Surrogate-model predictions

crystal, method, remark, ideal work of separation (W_sep) [J m-2]
P63/mmc Ho(10-10) on I4/mmm Sr2ZnN2(001), ML-predicted r2SCAN+rVV10, this method failed a lab check: work of separation, 1.69
Fm-3m PtSn2(110) on R-3c Ni3C(01-12), ML-predicted r2SCAN+rVV10, -, 2.93
tetragonal Mo₅Si₃(101) on a hexagonal Tc(0001) substrate, ML-predicted r2SCAN+rVV10, -, 5.06
P63/mmc Ti2GaN(0001) on Fd-3m YIr2(111), ML-predicted r2SCAN+rVV10, -, 4.23
tetragonal CdSnAs₂(110) on a perovskite LaLuO₃(100) substrate, ML-predicted r2SCAN+rVV10, -, 1.17
orthorhombic YAlO₃(001) on an orthorhombic BaAu₂P₄(001) substrate, ML-predicted r2SCAN+rVV10, -, 0.81
cubic TiC(100) on an orthorhombic Ag₃Sn(100) substrate, ML-predicted r2SCAN+rVV10, -, 1.52
tetragonal Nb₅Ge₃(101) on a monoclinic LaNbO₄(010) substrate, ML-predicted r2SCAN+rVV10, this method failed a lab check: work of separation, 1.68
rock-salt NdSb(100) on a cubic V₃Ge(100) substrate, ML-predicted r2SCAN+rVV10, -, 2.58
antiperovskite Ti₃InN(111) on a hexagonal TiB₂(0001) substrate, ML-predicted r2SCAN+rVV10, -, 6.58
TiSi₂(010) (Fddd) on a L12 Ni₃Si(100) substrate, ML-predicted r2SCAN+rVV10, -, 4.78
rhombohedral NaLuS₂(10-14) on an orthorhombic MoO₃(100) substrate, ML-predicted r2SCAN+rVV10, -, 0.68
Mn5Si3-type Y₅Si₃(10-10) on a Td-WTe₂(001) substrate, ML-predicted r2SCAN+rVV10, -, 1.49
cubic Fe(100) on a trigonal La₂O₃(0001) substrate, ML-predicted r2SCAN+rVV10, this method failed a lab check: work of separation, 1.21
orthorhombic CuTe(001) on a hexagonal Ti₂AlC(0001) substrate, ML-predicted r2SCAN+rVV10, -, 2.47
tetragonal V₈N(100) on a tetragonal MnAl(001) substrate, ML-predicted r2SCAN+rVV10, -, 4.73